Machine-learning estimates for possibly hypothetical materials

[ML-r²SCAN] AsF5Sr in Pbcm: Debye temperature of the mean phonon frequency = 465 K
[ML-r²SCAN] AlBiCa3O6 in P21/c: Debye temperature of the mean phonon frequency = 618 K
[ML-r²SCAN] Ba3O9W2 in R-3c: Debye temperature of the mean phonon frequency = 618 K
[ML-r²SCAN] AgNiP3 in C2/m: Debye temperature of the mean phonon frequency = 480 K
[ML-r²SCAN+U] Cd2O6SnW in P21/c: Debye temperature of the mean phonon frequency = 566 K
[ML-r²SCAN] Al8CHf12N18Ti5 in Fmmm: Debye temperature of the mean phonon frequency = 679 K
[ML-r²SCAN+rVV10] ErKTe4 in P4/nbm: Debye temperature of the mean phonon frequency = 188 K
[ML-r²SCAN] C16H24Br2O8 in Fmm2: Debye temperature of the mean phonon frequency = 2153 K
[ML-r²SCAN] O5Pr2Ti in Pnma: Debye temperature of the mean phonon frequency = 638 K
[ML-r²SCAN] Nb3Se in Pm-3n: Debye temperature of the mean phonon frequency = 338 K
[ML-r²SCAN] HoK3O9Si3 in Pmn21: Debye temperature of the mean phonon frequency = 794 K
[ML-r²SCAN+U] Sr6NiRu2O12 in C2/m: Debye temperature of the mean phonon frequency = 567 K
[ML-r²SCAN] strontium gallate in Cmc21: Debye temperature of the mean phonon frequency = 664 K
[ML-r²SCAN+rVV10] Br9Cs3Tb2 in R-3c: Debye temperature of the mean phonon frequency = 164 K
[ML-r²SCAN+rVV10] BrORb3 in P63/mmc: Debye temperature of the mean phonon frequency = 200 K
[ML-r²SCAN] InRh21Y20 in Pm-3m: Debye temperature of the mean phonon frequency = 249 K